Estimated by a model fitted to DFT

compound & method & remark & result \\
\hline
Pm-3n W(100) on Immm K2PtS2(001) & ML-predicted r²SCAN+rVV10 & this method failed a lab check: work of separation & interface separation energy 0.79 J/m^2 \\
Pm$\bar{3}$m Sc$_3$InN(111) grown on Fd$\bar{3}$m PrMg$_2$(111) & ML-predicted r²SCAN+rVV10 & - & interface separation energy 2.38 J/m^2 \\
F$\bar{4}$3m AlSb(100) grown on Fddd Ag$_2$SeO$_4$(011) & ML-predicted r²SCAN+rVV10 & - & interface separation energy 1.57 J/m^2 \\
Fm-3m Ag(110) on Fd-3m SrPd2(111) & ML-predicted r²SCAN+rVV10 & - & interface separation energy 1.79 J/m^2 \\
P-6m2 WN(10-10) on P21/c Co2Al9(011) & ML-predicted r²SCAN+rVV10 & - & interface separation energy 2 J/m^2 \\
I4/mcm Co$_2$B(101) grown on I222 Ag$_2$BaSnS$_4$(010) & ML-predicted r²SCAN+rVV10 & this method failed a lab check: work of separation & interface separation energy 1.59 J/m^2 \\
Fm$\bar{3}$m Au(110) grown on P6$_3$/mmc Ti$_3$Al(10$\bar{1}$0) & ML-predicted r²SCAN+rVV10 & - & interface separation energy 3.87 J/m^2 \\
Zr(0001) on top of graphite-type C(0001) & ML-predicted r²SCAN+rVV10 & this method failed its lab check & work of interfacial separation per unit area 1.19 J/m^2 \\
Nb(110) on top of ZrSi$_2$(001) & ML-predicted r²SCAN+rVV10 & this method has passed no lab check, and failed one on pairs that react & work of interfacial separation per unit area 3.58 J/m^2 \\
Imma Zn2SnO4(001) [spinel (100)] on F-43m CdS(110) & ML-predicted r²SCAN+rVV10 & - & interface separation energy 1.17 J/m^2 \\
Pnma YCrO$_3$(100) grown on Fd$\bar{3}$m Ca$_2$Nb$_2$O$_7$(110) & ML-predicted r²SCAN+rVV10 & - & interface separation energy 1.2 J/m^2 \\
P6422 TaSi2(10-11) on P63/mmc NiSb(0001) & ML-predicted r²SCAN+rVV10 & - & interface separation energy 3.5 J/m^2 \\
I4$_1$/amd WB(112) grown on Pm$\bar{3}$m VTc(100) & ML-predicted r²SCAN+rVV10 & - & interface separation energy 5.71 J/m^2 \\
Im$\bar{3}$m W(110) grown on C2 Ni$_5$Ge$_3$(110) & ML-predicted r²SCAN+rVV10 & - & interface separation energy 4.28 J/m^2 \\
Pm$\bar{3}$m LaCd(110) grown on R$\bar{3}$m KPrTe$_2$(10$\bar{1}$4) & ML-predicted r²SCAN+rVV10 & this method failed a lab check: work of separation & interface separation energy 0.84 J/m^2 \\
Pm$\bar{3}$m Ti$_3$AlN(100) grown on C2/m SrBi$_2$O$_4$(100) & ML-predicted r²SCAN+rVV10 & this method failed a lab check: work of separation & interface separation energy 0.75 J/m^2 \\
I4/mcm Co$_2$B(101) grown on Fm$\bar{3}$m Al(110) & ML-predicted r²SCAN+rVV10 & - & interface separation energy 4.13 J/m^2 \\
I4/mmm WSi$_2$(001) grown on I$\bar{4}$2d SiO$_2$(100) & ML-predicted r²SCAN+rVV10 & this method failed a lab check: work of separation & interface separation energy 2.31 J/m^2 \\
R$\bar{3}$m YOF(0001) grown on P6$_3$/mmc InGaO$_3$(10$\bar{1}$2) & ML-predicted r²SCAN+rVV10 & - & interface separation energy 1.17 J/m^2 \\
C2/c Al$_2$Ge$_2$O$_7$(100) grown on Pnma LaBO$_3$(101) & ML-predicted r²SCAN+rVV10 & - & interface separation energy 0.76 J/m^2 \\
Pm-3m YAg(100) on P4/mbm Hf3Ge2(110) & ML-predicted r²SCAN+rVV10 & - & interface separation energy 3.4 J/m^2 \\
P2$_1$/c MoO$_2$(10$\bar{1}$) grown on P$\bar{4}$2$_1$c Pd$_4$S(110) & ML-predicted r²SCAN+rVV10 & - & interface separation energy 1.58 J/m^2 \\
R$\bar{3}$m HgIn(01$\bar{1}$2) grown on Fm$\bar{3}$m Co$_2$MnSn(111) & ML-predicted r²SCAN+rVV10 & - & interface separation energy 2.65 J/m^2 \\
Cmcm ZrSi(111) grown on Pnma Ni$_3$B(010) & ML-predicted r²SCAN+rVV10 & - & interface separation energy 4.27 J/m^2 \\